# Approximate values from a learned model for real and hypothetical materials (not calculations)

ML-r²SCAN with HSE06's shift run on Zr0.69Bi0.31O1.845 glass (remark: a learned potential made the glass; this method failed a lab check) finished: estimated E_g (Tauc) = 3.90 eV
ML-r²SCAN with HSE06's shift run on MgAlYOxNy glass (Mg:Al:Y = 63:26:11, O:N = 69:31) (remark: a learned potential made the glass; this method failed a lab check) finished: estimated E_g (Tauc) = 3.46 eV
ML-r²SCAN with HSE06's shift run on amorphous P85Al8Si7 oxide (remark: a learned potential made the glass; this method failed a lab check) finished: estimated E_g (Tauc) = 7.46 eV
ML-r²SCAN with HSE06's shift run on Sr0.33Sb0.28Te0.13S0.26 glass (remark: a learned potential made the glass; this method failed a lab check) finished: estimated E_g (Tauc) = 1.36 eV
ML-r²SCAN with HSE06's shift run on amorphous Sb20Ge24In19Se37 (remark: a learned potential made the glass; this method failed a lab check) finished: estimated E_g (Tauc) = 0.39 eV
ML-r²SCAN with HSE06's shift run on amorphous Ti45Li32Al23 oxide (remark: a learned potential made the glass; this method failed a lab check) finished: estimated E_g (Tauc) = 4.36 eV
ML-r²SCAN with HSE06's shift run on glassy Sn0.78In0.22 (remark: a learned potential made the glass; this method failed a lab check) finished: estimated E_g (Tauc) = 0.54 eV
ML-r²SCAN with HSE06's shift run on Si0.69Al0.18Zr0.13O1.91 glass (remark: a learned potential made the glass; this method failed a lab check) finished: estimated E_g (Tauc) = 5.90 eV
ML-r²SCAN with HSE06's shift run on Ge0.28Si0.34Te0.38 glass (remark: a learned potential made the glass; this method failed a lab check) finished: estimated E_g (Tauc) = 0.68 eV
ML-r²SCAN with HSE06's shift run on Ga0.14Ge0.23Sb0.35Se0.28 glass (remark: a learned potential made the glass; this method failed a lab check) finished: estimated E_g (Tauc) = 0.40 eV
ML-r²SCAN with HSE06's shift run on Si0.86Mg0.07Al0.07O1.895 glass (remark: a learned potential made the glass; this method failed a lab check) finished: estimated E_g (Tauc) = 7.18 eV
ML-r²SCAN with HSE06's shift run on SiZrOxNy glass (Si:Zr = 84:16, O:N = 61:39) (remark: a learned potential made the glass; this method failed a lab check) finished: estimated E_g (Tauc) = 3.94 eV